Formula; Method; Remark; Result
AlAs/GaAs0.5625P0.4375 on GaAs(110); ML-HSE06 with spin–orbit coupling; this method failed a lab check; CBO (GaAs0.5625P0.4375 relative to AlAs) 0.07 eV
ZnS0.6875Te0.3125/Al0.1875Ga0.8125As0.75P0.25 heterojunction, coherently strained to (001)-oriented Ge; ML-HSE06 with spin–orbit coupling; this method failed a lab check; CBO (Al0.1875Ga0.8125As0.75P0.25 relative to ZnS0.6875Te0.3125) 0.11 eV
In0.625Al0.0625Ga0.3125As/gallium arsenide heterojunction, coherently strained to (110)-oriented GaAs0.4375Sb0.5625; ML-HSE06 with spin–orbit coupling; this method failed a lab check; CBO (GaAs relative to In0.625Al0.0625Ga0.3125As) -0.02 eV
Al0.1875Ga0.8125As/GaAs0.5P0.5 heterojunction, coherently strained to (001)-oriented In0.25Ga0.75As; ML-HSE06 with spin–orbit coupling; this method failed a lab check; CBO (GaAs0.5P0.5 relative to Al0.1875Ga0.8125As) 0.13 eV
GaAs0.25Sb0.75/Zn0.125Cd0.25Mg0.625Se heterojunction, coherently strained to (001)-oriented InAs; ML-HSE06 with spin–orbit coupling; this method failed a lab check; CBO (Zn0.125Cd0.25Mg0.625Se relative to GaAs0.25Sb0.75) 0.24 eV
In0.5625Ga0.4375As/Al0.75Ga0.25Sb heterojunction, coherently strained to (001)-oriented GaSb; ML-HSE06 with spin–orbit coupling; this method failed a lab check; CBO (Al0.75Ga0.25Sb relative to In0.5625Ga0.4375As) 1.33 eV
In0.75Ga0.25As0.3125P0.6875/GaAs0.875P0.125 heterojunction, coherently strained to (001)-oriented GaAs; ML-HSE06 with spin–orbit coupling; this method failed a lab check; CBO (GaAs0.875P0.125 relative to In0.75Ga0.25As0.3125P0.6875) 0.27 eV
In0.0625Ga0.9375Sb/AlAs0.5625Sb0.4375 heterojunction, coherently strained to (110)-oriented GaSb; ML-HSE06 with spin–orbit coupling; this method failed a lab check; CBO (AlAs0.5625Sb0.4375 relative to In0.0625Ga0.9375Sb) 0.16 eV